Estimated by a model fitted to DFT

According to ML-estimated HSE06, the Li_Ga-V_Ga complex in beta-Ga2O3 (C2/m) (remark: shallow levels aren't counted) has a transition level above valence band (+1/0) of 1.45 eV. At the estimated HSE06 level, a complex of aluminum on the zinc site and germanium on the zinc site in wurtzite ZnO (P63mc) shows a pair binding energy at total charge +2 of -0.58 eV. At the surrogate r2SCAN level, In migration by the vacancy mechanism in SiC (P63mc) (4H, on C's site, paired with a vacancy of C, charge -2) shows a migration barrier of 4.42 eV. According to ML-r2SCAN, Nb_i^+3 in Si (diamond-cubic) has a migration barrier of 1.61 eV. According to ML-estimated HSE06, S substituting for O beside a Mo atom occupying an In site in c-In2O3 (remark: shallow levels aren't counted) has a location of ε(+5/+3) above the valence band edge of 0.69 eV. At the ML-HSE06 level, P hopping via vacancies in Al2O3 (C2/m) (θ-phase, on O's site, paired with a vacancy of O, charge +1) shows a migration barrier of 2.77 eV. At the ML-HSE06 level, N substituting for O next to a W atom occupying an Y site in bixbyite Y2O3 shows an association energy for N_O(-1) + W_Y(+2) → N_O–W_Y(+1) of 1.82 eV. According to estimated HSE06, Na occupying one Ga site adjacent to O at a site normally held by N in α-GaN (remark: shallow levels aren't counted) has a 0/-1 transition level relative to the CBM (downward) of 2.51 eV. According to ML-r2SCAN, interstitial Co [+3] in GeO2 (rutile) has a migration energy of 2.13 eV. According to ML-predicted HSE06, the Cd_Si substitutional defect adjacent to a single Ti atom replacing Si in ZrSiO4 (I41/amd) has a binding energy (positive if they attract) (Fermi level at mid-gap) of 0.14 eV. According to estimated HSE06, a Li_i interstitial beside interstitial Cr in zinc-blende InP (remark: shallow levels aren't counted) has a +3/+2 transition level relative to the CBM (downward) of 1.22 eV. According to surrogate HSE06, Zr substituting for W beside Ag replacing a W atom in 2H-WSe2 has a binding energy (positive if they attract) (Ag_W(0) + Zr_W(-1) → Ag_W–Zr_W(-1)) of 0.76 eV. At the ML-estimated HSE06 level, a H interstitial beside a Cl atom occupying a N site in Si2N2O (Cmc21) (remark: shallow levels aren't counted) shows a transition level for +3/+1 relative to the VBM of 1.69 eV. According to surrogate HSE06, Nb substituting for Ga next to a Ga atom at an interstitial site in zinc-blende GaP has a binding energy associated with Nb_Ga(0) + Ga_i(-1) → Nb_Ga–Ga_i(-1) of 1.32 eV. According to estimated HSE06, migration of interstitial Ge in ZnTe (F-43m) (zinc-blende, charge +4) has a diffusion barrier of 1.4 eV. According to ML-HSE06, Br on the S sublattice in the first coordination shell of Nb substituting for Mo in molybdenite (MoS2) (P63/mmc) has a binding energy with the Fermi level at mid-gap of 0.55 eV. At the ML-predicted HSE06 level, the W_Sc substitutional defect in the first coordination shell of P on the O sublattice in bixbyite Sc2O3 shows a defect-pair binding energy for P_O(-1) + W_Sc(0) → P_O–W_Sc(-1) of 1.17 eV. At the ML-predicted HSE06 level, C on Zr's site next to Ta on Zr's site in monoclinic ZrO2 (P21/c) shows a binding energy with pair and constituents neutral of 0.78 eV. According to ML-estimated HSE06, a complex of Ag on the Hf site and Te on the O site in hafnon, HfSiO4 has a binding energy with the Fermi level at the valence band's top of 3.52 eV. According to ML-HSE06, Cd on Si's site next to interstitial H in alpha-quartz SiO2 (P3221) has a binding energy (attraction positive) for Cd_Si(0) + H_i(+1) → Cd_Si–H_i(+1) of 1.39 eV. According to estimated r2SCAN, Sc(i) carrying total charge +1 in bulk 2H-WS2 has a migration enthalpy of 1.37 eV. At the estimated HSE06 level, the P_O-La_i pair in hexagonal La2O3 (remark: shallow levels aren't counted) shows a E(+6/+4) − E_VBM of 1.9 eV. According to ML-predicted HSE06, a W_B substitution beside an O atom occupying a N site in h-BN (P63/mmc) has a binding energy for O_N(+1) + W_B(0) → O_N–W_B(+1) of 1.4 eV. At the ML-estimated HSE06 level, an extra, interstitial Cr atom beside the Zr vacancy in HfZrO4 (Pc) (an ordered alloy) shows a binding energy of the pair in charge state -3 of 2.59 eV.